Estimates for ideal, clean interfaces

formula; functional; remark; result
Imm2 Cu2GeTe3(010) on Pmc21 ScAlN2(010) [wurtzite (10-10)]; surrogate r²SCAN+rVV10; this method failed a lab check: work of separation; work of interfacial separation 1.2 J/m2
tetragonal Hf5Te4 (100) on an orthorhombic LiB3O5 (100) substrate; surrogate r²SCAN+rVV10; this method failed a lab check: work of separation; work of interfacial separation 0.9 J/m2
I4/mmm WSi2(101) on R32 Ni3S2(10-11); surrogate r²SCAN+rVV10; -; work of interfacial separation 1.9 J/m2
I4/mmm K2HgO2(110) on P63/mmc BaNiO3(10-10); surrogate r²SCAN+rVV10; -; work of interfacial separation 0.5 J/m2
Ce(111) on GaPO4(01−12) (berlinite structure); surrogate r²SCAN+rVV10; this method failed a lab check: a work of adhesion's change between two substrates; work of separation (WoS) 2.3 J/m2
I41md TaP(001) on Fd-3m LuIr2(100); surrogate r²SCAN+rVV10; -; work of interfacial separation 4.6 J/m2
Fm-3m TiN(100) on I4/mmm La2BiO2(103); surrogate r²SCAN+rVV10; -; work of interfacial separation 1.1 J/m2
fcc Ag (110) on a zinc-blende ZnTe (110) substrate; surrogate r²SCAN+rVV10; this method failed a lab check: work of separation; work of interfacial separation 0.8 J/m2